Rough figures, taken from calculations and perturbed at random

- C54 titanium disilicide (Fddd), H interstitial migration: approximate r2SCAN E<sub>mig</sub> along [1 1 0] 0.14 eV
- monoclinic hafnium oxide (P2<sub>1</sub>/c), Zr-Al pair (Zr<sub>Hf</sub>–Al<sub>Hf</sub>): approximate HSE06 binding energy E<sub>b</sub> (Al<sub>Hf</sub><sup>0</sup> + Zr<sub>Hf</sub><sup>0</sup> → (Al<sub>Hf</sub>–Zr<sub>Hf</sub>)<sup>0</sup>, positive = bound) -0.19 eV
- hexagonal boron nitride (P6<sub>3</sub>/mmc), Ru interstitial migration, q=+2: approximate r2SCAN (0 0 1) in-plane migration barrier 2.33 eV
- beta-Si3N4 (P63/m), Ti on Si's site next to a vacancy of Si: approximate HSE06 (remark: the host may rearrange around Ti_Si–v_Si(-2); Ti_Si–v_Si can rearrange into a lower defect; v_Si can rearrange into a lower defect) binding energy E<sub>b</sub> (Ti<sub>Si</sub><sup>0</sup> + V<sub>Si</sub><sup>2-</sup> → (Ti<sub>Si</sub>–V<sub>Si</sub>)<sup>2-</sup>, positive = bound) 0.89 eV
- hexagonal lanthanum oxide (P-3m1), C at the O position (C<sub>O</sub>): approximate HSE06 (remark: the host may rearrange around C_O(+4); the host may rearrange around C_O(+2)) (4+/2+) transition level above the valence band 3.05 eV
- alpha-quartz silica (P3<sub>2</sub>21), F-Sn pair (F<sub>i</sub>–Sn<sub>Si</sub>): approximate HSE06 (remark: Sn_Si–F_i can rearrange into a lower defect; F_i can rearrange into a lower defect) binding energy E<sub>b</sub> (Sn<sub>Si</sub><sup>0</sup> + F<sub>i</sub><sup>-</sup> → (Sn<sub>Si</sub>–F<sub>i</sub>)<sup>-</sup>, positive = bound) 0.95 eV
- 4H-silicon carbide, H-B pair (H<sub>i</sub>–B<sub>C</sub>): approximate HSE06 binding energy E<sub>b</sub> (Fermi energy at the conduction band edge, positive = bound) -0.51 eV
- zinc-blende ZnSe, vacancy-Li pair (V<sub>Se</sub>–Li<sub>Zn</sub>): approximate HSE06 (+/−) transition level above the valence band 1.69 eV
- cubic scandium oxide (Ia-3), N-Mg pair (N<sub>O</sub>–Mg<sub>Sc</sub>): approximate HSE06 (3+/2+) triple donor level above the valence band 1.66 eV
- monoclinic zirconia (P2<sub>1</sub>/c), vacancy-F pair (V<sub>O</sub>–F<sub>O</sub>): approximate HSE06 binding energy E<sub>b</sub> (F<sub>O</sub><sup>+</sup> + V<sub>O</sub><sup>0</sup> → (F<sub>O</sub>–V<sub>O</sub>)<sup>+</sup>, positive = bound) 0.29 eV
- rutile SnO2 (P42/mnm), Ga on Sn's site next to Sb on Sn's site: approximate HSE06 binding energy E<sub>b</sub> (neutral pair from neutral constituents, positive = bound) 2.74 eV
- zinc-blende SiGe (F-43m), Sn-As pair (Sn<sub>Ge</sub>–As<sub>Si</sub>), chemically ordered alloy: approximate HSE06 (remark: As_Si–Sn_Ge(+1) can rearrange into a lower defect; Sn_Ge(0) can rearrange into a lower defect) binding energy E<sub>b</sub> (As<sub>Si</sub><sup>+</sup> + Sn<sub>Ge</sub><sup>0</sup> → (As<sub>Si</sub>–Sn<sub>Ge</sub>)<sup>+</sup>, positive = bound) -0.02 eV
- rhombohedral lanthanum aluminate (R-3c), N-Hf pair (N<sub>O</sub>–Hf<sub>Al</sub>): approximate HSE06 (2+/0) transition level above the valence band 1.33 eV
- cubic yttrium oxide (Ia-3), Zr-Si pair (Zr<sub>Y</sub>–Si<sub>Y</sub>): approximate HSE06 binding energy E<sub>b</sub> (Si<sub>Y</sub><sup>2+</sup> + Zr<sub>Y</sub><sup>+</sup> → (Si<sub>Y</sub>–Zr<sub>Y</sub>)<sup>3+</sup>, positive = bound) -0.27 eV
- wurtzite aluminum nitride, Sc-Ca pair (Sc<sub>Al</sub>–Ca<sub>Al</sub>): approximate HSE06 binding energy E<sub>b</sub> (neutral pair from neutral constituents, positive = bound) 0.11 eV
- diamond cubic silicon, Cl-Ge pair (Cl<sub>i</sub>–Ge<sub>Si</sub>): approximate HSE06 (remark: at or just beyond a band edge in HSE06) acceptor ionization energy (0/−) 0.83 eV
- LiTaO3 (R3c), Pt migration by the interstitial mechanism, rhombohedral, charge 0: approximate r2SCAN E<sub>mig</sub> along [2 1 1] 0.5 eV
- alpha-alumina, Zn-La pair (Zn<sub>Al</sub>–La<sub>Al</sub>): approximate HSE06 acceptor ionization energy (0/−) 1.65 eV
- zircon-type hafnium silicate, N-La pair (N<sub>O</sub>–La<sub>Hf</sub>): approximate HSE06 (remark: La_Hf–N_O(+4) may not be converged; the host may rearrange around La_Hf–N_O(+3); the host may rearrange around La_Hf–N_O(+4)) (4+/3+) transition level above the valence band 0.78 eV
- cubic indium phosphide (F-43m), N-Be pair (N<sub>P</sub>–Be<sub>In</sub>): approximate HSE06 (2+/−) transition level above the valence band -0.39 eV
- tetragonal germanium dioxide, oxygen–germanium divacancy (V<sub>O</sub>–V<sub>Ge</sub>): approximate HSE06 (remark: the host may rearrange around v_Ge–v_O(+1); v_Ge–v_O can rearrange into a lower defect) (+/−) transition level above the valence band 1.44 eV
- zinc-blende gallium arsenide, Zn-Be pair (Zn<sub>Ga</sub>–Be<sub>Ga</sub>): approximate HSE06 binding energy E<sub>b</sub> (neutral pair from neutral constituents, positive = bound) -0.99 eV
- rutile titanium dioxide, vacancy-Mg pair (V<sub>O</sub>–Mg<sub>Ti</sub>): approximate HSE06 (remark: sensitive to the host's soft mode) binding energy E<sub>b</sub> (neutral pair from neutral constituents, positive = bound) 5.45 eV
- bulk 2H-tungsten disulfide (P6<sub>3</sub>/mmc), Ge interstitial migration, q=0: approximate r2SCAN (remark: r2SCAN's barrier changed by -0.12 eV from the smaller supercell to the larger, so it may not be converged in the cell's size) (0 0 1) in-plane migration barrier 0.67 eV